Estimated by a model fitted to DFT

A substitutional S impurity paired with a substitutional Se impurity in cubic C (carbon) in Fd-3m was studied in ML-DFT-HSE06, where its binding energy (positive if they attract) (S_C(0) + Se_C(0) → S_C–Se_C(0)) equals 2.41 eV. A vacancy on the O sublattice paired with C at an interstitial site in anatase titanium dioxide was studied in estimated DFT-HSE06, where its binding energy (positive if they attract) (v_O(+2) + C_i(-1) → v_O–C_i(+1)) equals 1.14 eV. Li incorporated on the W sublattice paired with N incorporated on the S sublattice in tungstenite (tungsten disulfide) in P6<sub>3</sub>/mmc was studied in ML-estimated DFT-HSE06, where its binding energy (positive if they attract) (between neutral defects) equals 0.63 eV. Within surrogate DFT-HSE06, S incorporated on the O sublattice paired with Te incorporated on the O sublattice in cubic indium oxide is found to have a binding energy (positive if they attract) (S_O(+2) + Te_O(+2) → S_O–Te_O(+4)) of -0.06 eV. Within ML-predicted DFT-HSE06, In on C's site next to interstitial H in 4H-SiC in P63mc is found to have a binding energy (positive if they attract) (In_C(-1) + H_i(-1) → In_C–H_i(-2)) of -0.29 eV. Sb incorporated on the Si sublattice paired with H at an interstitial site in zinc blende Si<sub>0.5</sub>Ge<sub>0.5</sub> (ordered alloy structure) was studied in estimated DFT-HSE06, where its binding energy (positive if they attract) (Sb_Si(+1) + H_i(-1) → Sb_Si–H_i(0)) equals 0.55 eV. Al on Ga's site next to Y on Ga's site in beta-Ga2O3 in C2/m was studied in ML-DFT-HSE06, where its binding energy (positive if they attract) (Al_Ga(0) + Y_Ga(0) → Al_Ga–Y_Ga(0)) equals 0.04 eV. Be on Si's site next to interstitial Fe in β-Si3N4 in P63/m was studied in ML-DFT-HSE06, where its binding energy (positive if they attract) (Be_Si(-2) + Fe_i(0) → Be_Si–Fe_i(-2)) equals 0.59 eV. Within ML-DFT-HSE06, Cl at an interstitial site paired with Co at an interstitial site in diamond cubic silicon is found to have a binding energy (positive if they attract) (Fermi level at the conduction band's bottom) of 0.93 eV. W incorporated on the Hf sublattice paired with Be at an interstitial site in monoclinic hafnium oxide was studied in ML-estimated DFT-HSE06, where its binding energy (positive if they attract) (between neutral defects) equals 0.47 eV. Cl incorporated on the O sublattice paired with Se incorporated on the O sublattice in monoclinic zirconia was studied in ML-estimated DFT-HSE06, where its binding energy (positive if they attract) (Cl_O(0) + Se_O(0) → Cl_O–Se_O(0)) equals 0.41 eV. Al on Mg's site next to C on O's site in MgO in Fm-3m was studied in ML-estimated DFT-HSE06, where its binding energy (positive if they attract) (Al_Mg(+1) + C_O(-1) → Al_Mg–C_O(0)) equals 1.09 eV.